Output of a DFT surrogate.

With ML-r2SCAN+rVV10, we obtain for YGa(CoO3)2 [C2] a shear modulus μ of 83 GPa.
Calculations on Pd5 Si4 Sr2 [Cmce] with ML-r2SCAN yield a shear modulus μ of 43.9 GPa.
With ML-r2SCAN with HSE06 band edges, we obtain for the NiB/H-terminated diamond(001) interface (remark: this method failed a lab check) an electron barrier height of 4.89 eV.
Calculations on the Ga2AsP(112) [zincblende (110)]/WO3(001) interface with ML-r2SCAN+rVV10 with HSE06 band edges yield a valence band discontinuity ΔEv (positive if higher in the film) of 2.12 eV.
With ML-r2SCAN, we obtain for pentasilver orthoperiodate [R-3c] an average LTC at room temperature excluding isotope scattering, from r2SCAN Boltzmann transport calculations of 0.96 W m-1 K-1.
Calculations on the Ti3Pd5/ZnO(000-1) interface with ML-r2SCAN with HSE06 band edges (remark: this method failed a lab check) yield an electron barrier height of 0.22 eV.
Calculations on GaSi5 [Pm-3n] with ML-r2SCAN yield an incompressibility of 78 GPa.
Calculations on a Si_Al center in Al1 Sb1 Te1 Zn1 [R3m] with ML-r2SCAN+rVV10 with HSE06 band edges (remark: further charges may be stable) yield an E(1+/0) - E_VBM of 1.64 eV.
With ML-r2SCAN with HSE06 band edges, we obtain for a Th_Sr center in O8 Sr2 Zr3 [C2/m] (at the chemical potential limit most favorable to the defect) (remark: further charges may be stable) a formation energy (EF = Eg/2) of -2.55 eV.
With ML-HSE06, we obtain for Al on Dy's site in Dy(IO3)3 [P21/c] (remark: further charges may be stable; 4f levels left out) an E(0/1-) - E_VBM of 3.77 eV.
With ML-r2SCAN+rVV10, we obtain for the (101) Ge2 Ir2 Tb1 surface [P4/nmm] a surface energy γ of 1.74 J m-2.
With ML-r2SCAN, we obtain for Ba1 O9 Si3 Tl1 Y1 [P-1] (remark: without LO-TO splitting) a highest optical phonon frequency at Γ of 1091 cm⁻¹.
With ML-r2SCAN+rVV10, we obtain for amorphous B76Mo24 oxide (remark: a learned potential made the glass) an E_form of -2.44 eV per atom.
Calculations on La2Y2O5(O2) [P-3m1] with ML-r2SCAN, quasi-harmonic to first order yield a r²SCAN orientation-averaged coefficient of linear thermal expansion at room temperature of 9.7 ppm/K.
Calculations on Cu2 Pd1 Ti2 [Immm] with ML-r2SCAN yield a plasma frequency of 3.38 eV.
With ML-G0W0 with spin-orbit coupling, we obtain for ordered Zn2Ga0.5Al0.5AsSe2 [C2] an estimated band gap Eg of 2.31 eV.
With ML-r2SCAN+rVV10, we obtain for the Au(100)/1L ZrS3 junction an unrelaxed work of adhesion of 0.63 J m-2.
Calculations on F1 O2 Sb1 [Cc] (for T = 300 K) with ML-r2SCAN yield a lattice thermal conductivity κ_pure of isotopically pure material of 13.4 W m-1 K-1.
Calculations on Zn13Ga2O16 [R-3m] with ML-r2SCAN (remark: without LO-TO splitting) yield a highest optical phonon frequency at Γ of 602 cm⁻¹.
With ML-r2SCAN, we obtain for the (010) Ge1 Pd3 Y4 surface [Pmm2] a surface energy γ of 1.13 J m-2.
Calculations on As1 B7 P6 [R3] with ML-r2SCAN yield a shear modulus μ of 172 GPa.
With ML-r2SCAN, we obtain for C27 Co1 Si26 [F-43m] an estimated band gap Eg of 0.00 eV.
With ML-DD-RSH-CAM, we obtain for a Be_B center in boron arsenate [P3121] (remark: further charges may be stable) an E(0/1-) - E_VBM of 2.75 eV.
Calculations on lead diiodate [Pbcn] with ML-r2SCAN+rVV10 yield a shear modulus μ of 26.7 GPa.